Surrogate-model predictions

estimated r2SCAN+rVV10 predicts that a film of NbIr3(111) [Pm-3m] on TmAu(111) [Pm-3m] has an ideal work of separation of 3.57 J/m^2.
estimated r2SCAN+rVV10 gives P21212 Pd7Se4(010) on Pm-3m FeNi3(100) an ideal work of separation of 2.95 J/m^2.
estimated r2SCAN+rVV10 predicts that a film of CoPt(100) [P4/mmm] on CaMoO4(001) [I4_1/a] (remark: this method failed a lab check: work of separation) has an ideal work of separation of 1.38 J/m^2.
estimated r2SCAN+rVV10 gives a film of WC(10-11) [P-6m2] on YPd3(111) [Pm-3m] an ideal work of separation of 3.35 J/m^2.
estimated r2SCAN+rVV10 predicts that a film of GaS(0001) [P6_3/mmc] on Na3OCl(100) [Pm-3m] has an ideal work of separation of 0.36 J/m^2.
estimated r2SCAN+rVV10 gives Fm-3m SnF3(100) on P3121 BaZnO2(01-12) an ideal work of separation of 1.34 J/m^2.
estimated r2SCAN+rVV10 predicts that a film of TiAl(110) [P4/mmm] on ZnS(10-10) [P6_3mc] [4H polytype] (remark: this method failed a lab check: work of separation) has an ideal work of separation of 1.43 J/m^2.
estimated r2SCAN+rVV10 gives a film of Pd2B(110) [Pnnm] on Ti5Se4(100) [I4/m] an ideal work of separation of 1.12 J/m^2.
estimated r2SCAN+rVV10 predicts that a film of GaF3(01-12) [R-3c] on SiO2(001) [P4_12_12] has an ideal work of separation of 2.58 J/m^2.
estimated r2SCAN+rVV10 predicts that a film of Cr5B3(112) [I4/mcm] on Cu2CdSiS4(010) [Pmn2_1] (remark: this method failed a lab check: work of separation) has an ideal work of separation of 2.2 J/m^2.
estimated r2SCAN+rVV10 predicts that a film of TiTe2(0001) [P-3m1] on ZrGe2(010) [Cmcm] has an ideal work of separation of 1.18 J/m^2.
estimated r2SCAN+rVV10 gives a film of YSe(100) [Fm-3m] on Li2S(110) [Fm-3m] (remark: this method failed a lab check: work of separation) an ideal work of separation of 0.46 J/m^2.
estimated r2SCAN+rVV10 gives a film of ZnTe(100) [F-43m] on SrZnF4(001) [I4_1/a] an ideal work of separation of 0.35 J/m^2.
estimated r2SCAN+rVV10 gives a film of NiB(010) [Cmcm] on ZrGe(001) [Pnma] an ideal work of separation of 2.21 J/m^2.
estimated r2SCAN+rVV10 gives a film of ThTe(110) [Pm-3m] on AuSn(0001) [P6_3/mmc] an ideal work of separation of 2.01 J/m^2.
estimated r2SCAN+rVV10 gives a film of Na2O(110) [Fm-3m] on BaTe(100) [Fm-3m] an ideal work of separation of 0.48 J/m^2.
estimated r2SCAN+rVV10 gives a film of GaGeTe(0001) [R-3m] on BAs(111)B [F-43m] an ideal work of separation of 0.32 J/m^2.
estimated r2SCAN+rVV10 gives a film of Pt(111) [Fm-3m] on RhSi(111) [P2_13] an ideal work of separation of 3.95 J/m^2.
estimated r2SCAN+rVV10 predicts that a film of AuZn(100) [Pm-3m] on BaTiO3(100) [Amm2] (remark: this method failed a lab check: work of separation) has an ideal work of separation of 1.33 J/m^2.
estimated r2SCAN+rVV10 predicts that a film of YH2(111) [Fm-3m] on OsAl2(001) [I4/mmm] (remark: this method failed a lab check: work of separation) has an ideal work of separation of 2.15 J/m^2.
estimated r2SCAN+rVV10 predicts that a film of YRh2(111) [Fd-3m] on Pd3S(001) [Cmcm] has an ideal work of separation of 3.76 J/m^2.
estimated r2SCAN+rVV10 gives P63/mcm Zr5Si3(0001) on I4/mmm WSi2(110) an ideal work of separation of 3.9 J/m^2.
estimated r2SCAN+rVV10 predicts that a film of TaMoN(001) [P4/nmm] on PdCoO2(0001) [R-3m] has an ideal work of separation of 3.53 J/m^2.
estimated r2SCAN+rVV10 predicts that a film of Cr2AlC(0001) [P6_3/mmc] on MoN(11-20) [P6_3mc] has an ideal work of separation of 4.68 J/m^2.